In place of calculations or measurements, all entries below give a machine-learned model's estimate of what the named method would yield. Some random noise has been added.

Modelling the Nb-vacancy pair (Nb_Ga–V_Ga) in 3C-gallium(III) phosphide with ML-predicted HSE06, one finds that the binding energy of the complex (positive means attraction) for neutral pair from neutral constituents is 2.7 eV.
For the Fe interstitial at the interface of BaGe6 on Si (001) (remark: an idealized interface), the minimum segregation energy (interface minus semiconductor interior, at the most favourable site) expected from ML-predicted r2SCAN is -2.2 eV.
Applied to C-terminated W2C (110) coated with Mo (110), with C at an areal density of 3.8 nm^-2 at the boundary (remark: this method has passed no lab check, and failed one on pairs that react), ML-predicted r²SCAN+rVV10 gives the relaxed film-substrate work of separation as about 3.8 J/m².
Property: pairing energy (neutral pair from neutral constituents, energy cost of separating the pair); system: a Hf–Re defect pair (Hf<sub>Si</sub>–Re<sub>Si</sub>) in silicon-I; ML-predicted HSE06 value: 2.0 eV.
The ML-predicted r2SCAN result for the interfacial dopant segregation energy of an extra W atom between lattice sites where ZrC meets Ge (110) (remark: an idealized interface) is about -3.1 eV.
ML-predicted HSE06 | the Na_Ge–Y_Ge center in zinc-blende Si0.5Ge0.5 (ordered arrangement of the alloy atoms) | binding energy (isolated defects minus complex) for neutral pair from neutral constituents | 3.22 eV
Method: ML-predicted HSE06; property: interstitial trapping energy (energy before capture minus energy after, neutral charge states throughout); structure: diamond-cubic germanium (Fd-3m) containing interstitial O attached to the vacancy-dopant cluster BiV; value: 1.34 eV.
Density functional theory with ML-predicted HSE06 puts the pairing energy (neutral pair from neutral constituents, isolated defects minus complex) for interstitial F neighboring S at the Ge position in zinc blende Si₀.₅Ge₀.₅ (an ordered alloy) at about 2.11 eV.
Going by ML-predicted r2SCAN, the interfacial segregation energy for the Ga_Si substitutional defect in the interfacial region of Y2In (relaxed from COD 1539401)/SiGe (001) (remark: an idealized interface) should be -0.8 eV.
Turning to a film of Au (111) on NiSi2 (110) with Ti at an areal density of 4.9 nm^-2 at the interface (remark: this method has passed no lab check, and failed one on pairs that react), the ML-predicted r²SCAN+rVV10 interfacial work of separation (both surfaces relaxed, impurity retained by the one that binds it more strongly) amounts to about 2.45 J/m².
In ML-predicted HSE06, the Eb (positive means attraction) for neutral defects associated with the As–Pd complex (As_O–Pd_i) in m-HfO2 is about 4.2 eV.
Modelling the S_Si substitutional defect at the interface of Sb on SiGe (110) (remark: an idealized interface) with ML-predicted r2SCAN, one finds that the segregation energy (negative when the best interface site is more stable than a site inside the semiconductor) is -1.5 eV.
With the ML-predicted HSE06 functional, the binding energy Eb for neutral defects (positive = bound) for a pair made of a Li-for-Si substitution and a Ru-for-Ge substitution in zincblende SiGe (an ordered alloy) works out to 1.56 eV.
Result for Ti(Cd)-O(Te) in CdTe, ML-predicted HSE06 level, pair binding energy (positive means attraction) for neutral pair from neutral constituents: 1.6 eV.
